| Formula | Space group | Case | Method | Remark | Result |
|---|---|---|---|---|---|
| orthorhombic LaScCoN<sub>2</sub> | #62 | V<sub>N</sub><sup>×</sup>, N-rich regime | ML-r2SCAN | - | defect formation energy 3.0 eV |
| melt-quenched amorphous In<sub>0.71</sub>Si<sub>0.17</sub>Nb<sub>0.12</sub>O<sub>x</sub> | - | - | ML-r²SCAN+rVV10 | a learned potential made the glass | density (d) 5.9 g/cm³ |
| Ge<sub>0.28125</sub>Si<sub>0.71875</sub>/Ge<sub>0.25</sub>Si<sub>0.75</sub> (substrate: Si<sub>0.5</sub>Ge<sub>0.5</sub>(001)) | - | - | ML-HSE06+SOC | this method failed a lab check | valence band discontinuity ΔE<sub>v</sub> (positive if higher in the first layer) 0.0 eV |
| melt-quenched amorphous gallium yttrium lanthanum oxide (Y/(Ga+Y+La) = 0.25, La/(Ga+Y+La) = 0.19) | - | - | ML-r2SCAN | a learned potential made the glass | estimated bandgap with tail states 3.7 eV |
| orthorhombic NbCoRhIr | #47 | - | ML-r2SCAN | - | ΔE<sub>f</sub> -0.4 eV/atom |
| AsBO4 | I-4 | (103) surface | an ML model of the study of adsorption in HSE06+D4 (starting from r²SCAN's structures) | - | E<sub>ads</sub> of OH (HSE06+D4) 1.9 eV |
| tetragonal Ba<sub>3</sub>In<sub>2</sub>O<sub>6</sub> | #139 | N<sub>O</sub> | ML-r²SCAN with HSE06 band edges | further charges may be stable | acceptor level (-1/0) above E<sub>v</sub> 1.9 eV |
| 1L-WSSe (Se side down) contacted by ZrSiTe | - | - | ML-r²SCAN+rVV10 with HSE06 band edges | this method failed a lab check | Schottky barrier height for electrons 1.6 eV |
| fcc Al | - | dilute solid solution of tin | ML-r2SCAN | - | dissolution energy from the elemental solute 1.1 eV |
| amorphous Be<sub>0.6</sub>La<sub>0.4</sub>O<sub>1.03</sub>N<sub>0.11</sub> deposited on SiGe | - | - | ML-r²SCAN with hybrid band edges | a learned potential made the glass; this method failed a lab check | conduction band offset (insulator minus the semiconductor) 2.3 eV |
| monoclinic LiBaAgSnS<sub>4</sub> | #11 | - | ML-r²SCAN+rVV10 | - | ΔE<sub>f</sub> -1.2 eV/atom |
| CsSmMnSe3 | Cmcm | - | ML-r2SCAN | - | hole effective mass 4 m0 |
| C9H13Cl3N2O | P-1 | - | ML-r²SCAN and r²SCAN+rVV10 | - | static dielectric constant κ 4.1 |
| F-43m CuI(110) on Fm-3m LiH(100) | - | - | ML-r²SCAN+rVV10 | this method failed a lab check | ideal work of separation (W<sub>sep</sub>) 0.2 J/m2 |
| TaFeSi2 | P21 | - | ML-r²SCAN, quasi-harmonic to first order | - | mean linear thermal expansion coefficient at room temperature from r2SCAN 8 10⁻⁶/K |
| trigonal Sc<sub>3</sub>Nb<sub>4</sub>Cu<sub>2</sub>Pd<sub>3</sub> | #156 | - | ML-r2SCAN | - | ΔE<sub>f</sub> -0.3 eV/atom |
| amorphous Pb47Bi27Sc26 oxide | - | - | ML-r²SCAN+rVV10 | a learned potential made the glass | Young's modulus 42 GPa |
| K3Bi2Xe3I6Br9 | P-3m1 | - | ML-HSE06 | - | estimated band gap E<sub>g</sub> 2.3 eV |
| melt-quenched amorphous As–Sb–Se (15 at.% As, 22 at.% Sb and 63 at.% Se) | - | - | ML-r²SCAN+D3 | a learned potential made the glass | estimated band gap excluding tail states 1.4 eV |
| orthorhombic BaAl<sub>4</sub>S<sub>7</sub> | #31 | - | ML-r²SCAN+rVV10 | - | m<sub>e</sub>* 0.7 m0 |
| tetragonal Ca<sub>2</sub>CuO<sub>2</sub>Cl<sub>2</sub> | #139 | - | ML-r²SCAN and HSE06 | - | static dielectric constant κ 11 |
| hexagonal DyZnIn | #189 | (11-21) facet | ML-r2SCAN | - | surface energy γ 1.2 J/m2 |
| Au (001)/La-ended La<sub>2</sub>SiO<sub>5</sub> (010) | - | - | ML-r²SCAN+rVV10 | this method failed a lab check | separation work 0.8 J/m2 |
| KNb<sub>0.75</sub>Ta<sub>0.25</sub>O<sub>3</sub>/SrSnO<sub>3</sub> (substrate: LaScO<sub>3</sub>(001)) | - | - | an ML model of a dielectric-dependent hybrid+SOC | this method failed a lab check | conduction band discontinuity ΔE<sub>c</sub> (positive if higher in the second layer) 0.7 eV |
| MgFeGe2O6 | P1 | - | ML-r2SCAN | - | static dielectric constant κ 11 |
| chalcopyrite BeGeAs<sub>2</sub> | - | Ge<sub>Be</sub> | ML-HSE06 | further charges may be stable | donor level (0/+1) above E<sub>v</sub> 1.3 eV |
| La4Sc2Te3O18 | P321 | - | ML-r2SCAN | - | electronic contribution to the dielectric constant from r2SCAN 3.9 |
| rhombohedral Ni<sub>17</sub>O<sub>16</sub> | #160 | (11-20) facet | ML-r²SCAN+U | - | surface energy γ 1.7 J/m2 |
| amorphous Sn3Se97 | - | - | ML-r2SCAN | a learned potential made the glass | ε(0) 8 |
| tetragonal Mg<sub>3</sub>Cu<sub>5</sub>Te<sub>5</sub>Pb<sub>2</sub>Cl<sub>5</sub> | #129 | V<sub>Mg</sub><sup>×</sup>, Mg-rich regime | ML-r2SCAN | - | defect formation energy 2.5 eV |
| Be(CH4N2S)2(SCN)2 | P-1 | - | ML-r²SCAN+rVV10 | - | shear modulus G 8 GPa |
| P-3m1 SnS<sub>2</sub> (0001) on top of R-3 CaSnF<sub>6</sub> (11-20) | - | - | ML-r²SCAN+rVV10 | this method failed a lab check | ideal work of separation (W<sub>sep</sub>) 0.2 J/m2 |